ML estimates for materials that may not exist

LaNiInRuO6 in Pc
functional: ML-HSE
estimated band gap: 1.80 eV

Na6Al5H21 in Cc
functional: ML-r²SCAN
hole mass: 3.4 m_e

P42/mnm FeF2(001) on I41/amd HfSiO4(100)
functional: ML-r²SCAN+rVV10 with HSE06 band edges
valence offset (film less substrate): 2.75 eV

(211)-oriented YLuAlCdGaO7 surface in P-42_1m
functional: ML-r²SCAN
surface energy: 1.38 J/m2

ZGP in P-4m2, vacant phosphorus site (Va(P))
functional: ML-r²SCAN with HSE06 band edges
remark: further charges may be stable
transition level above valence band (0/-1): 0.57 eV

Ba3Fe2O5 in Immm, (010) surface, from the bulk band edges
functional: ML-r²SCAN+U
ionization energy: 2.65 eV

(110)-oriented Fe3Ru surface in Fm-3m
functional: ML-r²SCAN
work function: 4.78 eV

NaBaYMoO6 in F-43m, temperature: 300
functional: ML-r²SCAN
mean lattice thermal conductivity with one isotope of each element at 300 K by the Boltzmann equation in r2SCAN: 2.21 W/(m K)

YSc2Mn3 in Immm
functional: ML-r²SCAN
plasma frequency: 2.00 eV

amorphous Ta0.8La0.2O2.3/Ge stack
functional: ML-r²SCAN with hybrid band edges
remark: a learned potential made the glass; this method failed a lab check
electron barrier: 1.93 eV

Nb (110) on B2O3 (01−11) (trigonal boria type)
functional: ML-r²SCAN+rVV10 with HSE06 band edges
electron barrier: 3.16 eV

Rh2W3S12 in Cmm2, (100) surface
functional: ML-RPBE
adsorption energy of OH by RPBE: 1.21 eV

K4ThPaBi2As12 in P-1
functional: ML-HSE
estimated band gap: 1.38 eV

Sc4TaTeO6 in R3
functional: ML-r²SCAN
bulk modulus: 139 GPa

W13Mn3 in P-3
functional: ML-r²SCAN
plasma frequency: 3.57 eV

CaTiPdO6 in Pm
functional: ML-r²SCAN
hole mass: 4.9 m_e